- Li$_2$O(111) (Fm-3m) on a CaSnO$_3$(001) (Pnma) substrate: ML-r2SCAN+rVV10 (remark: this method failed a lab check) work of separation 0.87 J/m²
- SrTiO$_3$(110) (Pm-3m) on a Cu$_3$Au(110) (Pm-3m) substrate, lattice match 3: ML-r2SCAN+rVV10 (remark: this method failed a lab check) work of separation 1.34 J/m²
- R-3 CaSnF6(01-12) on P213 RhSi(100): ML-r2SCAN+rVV10 (remark: this method failed a lab check) work of separation 0.61 J/m²
- Zr$_2$Si(001) (I4/mcm) on a NbAs(001) (I4$_1$md) substrate: ML-r2SCAN+rVV10 (remark: this method failed a lab check) work of separation 4.53 J/m²
- P-3m1 Ge2As2Te5(0001) on F-43m InP(111)A, fit 3: ML-r2SCAN+rVV10 (remark: this method failed a lab check) work of separation 0.43 J/m²
- Bi$_4$Ge$_3$O$_{12}$(110) (I-43d) on a Ge(100) (Fd-3m) substrate: ML-r2SCAN+rVV10 (remark: this method failed a lab check) work of separation 1.19 J/m²
- P63/mmc Sm(0001) on Pnma Ni2Si(001): ML-r2SCAN+rVV10 (remark: this method failed a lab check) work of separation 3.70 J/m²
- P63/mmc YSF(10-10) on Cmc21 Ca3Ti2O7(100): ML-r2SCAN+rVV10 (remark: this method failed a lab check) work of separation 0.70 J/m²
- PrMg$_2$(111) (Fd-3m) on a ZrGeO$_4$(001) (I4$_1$/a) substrate: ML-r2SCAN+rVV10 (remark: this method failed a lab check) work of separation 2.25 J/m²
- GaPO$_4$(10-10) (P3$_1$21) on a W(110) (Im-3m) substrate: ML-r2SCAN+rVV10 (remark: this method failed a lab check) work of separation 1.66 J/m²
- Fm-3m GeTe(110) on Pnma Bi2S3(100): ML-r2SCAN+rVV10 (remark: this method failed a lab check) work of separation 0.36 J/m²
- CsS(101) (Immm) on a BaGeF$_6$(11-20) (R-3m) substrate: ML-r2SCAN+rVV10 (remark: this method failed a lab check) work of separation 0.26 J/m²
- Fd-3m YPt2(110) on R-3m TlErS2(0001): ML-r2SCAN+rVV10 (remark: this method failed a lab check) work of separation 1.11 J/m²
- I4/mmm MoSi2(001) on P-4m2 InGaP2(112) [zincblende (110)]: ML-r2SCAN+rVV10 (remark: this method failed a lab check) work of separation 1.54 J/m²
- La$_2$TiO$_5$(001) (Pnma) on a ZnS(110) (F-43m) substrate, lattice match 2: ML-r2SCAN+rVV10 (remark: this method failed a lab check) work of separation 1.23 J/m²
- PbTiO$_3$(100) (Pm-3m) on a PtTe(0001) (R-3m) substrate: ML-r2SCAN+rVV10 (remark: this method failed a lab check) work of separation 0.53 J/m²
- SiGe(110) (F-43m) on a BiTaO$_4$(010) (Pnna) substrate: ML-r2SCAN+rVV10 (remark: this method failed a lab check) work of separation 1.06 J/m²
- PtTe(0001) (R-3m) on a SnSb$_2$Te$_4$(0001) (R-3m) substrate: ML-r2SCAN+rVV10 (remark: this method failed a lab check) work of separation 0.34 J/m²
- TaC(100) (Fm-3m) on a ZnGeO$_3$(0001) (R-3) substrate: ML-r2SCAN+rVV10 (remark: this method failed a lab check) work of separation 1.09 J/m²
- NaCl(100) (Fm-3m) on an Al$_2$O$_3$(0001) (R-3c) substrate: ML-r2SCAN+rVV10 (remark: this method failed a lab check) work of separation 0.94 J/m²
- WSi$_2$(101) (I4/mmm) on a ScAuSn(110) (F-43m) substrate: ML-r2SCAN+rVV10 (remark: this method failed a lab check) work of separation 2.54 J/m²
- Sn(110) (I4$_1$/amd) on an Y$_3$TaO$_7$(010) (C222$_1$) substrate: ML-r2SCAN+rVV10 (remark: this method failed a lab check) work of separation 0.74 J/m²
- Co$_2$Si(001) (Pnma) on a Ti$_8$C$_5$(01-12) (R-3m) substrate: ML-r2SCAN+rVV10 (remark: this method failed a lab check) work of separation 3.84 J/m²
- Ir(111) (Fm-3m) on a GaAs(110) (F-43m) substrate: ML-r2SCAN+rVV10 (remark: this method failed a lab check) work of separation 2.60 J/m²
- YRh$_2$(111) (Fd-3m) on a BaAl$_2$O$_4$(0001) (P6$_3$22) substrate: ML-r2SCAN+rVV10 (remark: this method failed a lab check) work of separation 2.82 J/m²
- TiAl(001) (P4/mmm) on an AlN(110) (F-43m) substrate: ML-r2SCAN+rVV10 (remark: this method failed a lab check) work of separation 3.10 J/m²
- Cu$_2$SiSe$_3$(010) (Cc) on a CaF$_2$(111) (Fm-3m) substrate: ML-r2SCAN+rVV10 (remark: this method failed a lab check) work of separation 0.61 J/m²
- RbCaF$_3$(100) (Pm-3m) on a CaMg$_2$As$_2$(0001) (P-3m1) substrate, lattice match 2: ML-r2SCAN+rVV10 (remark: this method failed a lab check) work of separation 0.91 J/m²
- MnSe(100) (Fm-3m) on a MgCu$_2$(111) (Fd-3m) substrate: ML-r2SCAN+rVV10 (remark: this method failed a lab check) work of separation 1.54 J/m²
- P4/nmm ThOSe(001) on Pm-3m LaPd3(100): ML-r2SCAN+rVV10 (remark: this method failed a lab check) work of separation 1.92 J/m²
- TiO$_2$(112) (I4$_1$/amd) on a CuInS$_2$(101) (I-42d) substrate: ML-r2SCAN+rVV10 (remark: this method failed a lab check) work of separation 0.59 J/m²
- I4/mcm Fe2B(101) on Cmcm TaB(010): ML-r2SCAN+rVV10 (remark: this method failed a lab check) work of separation 5.55 J/m²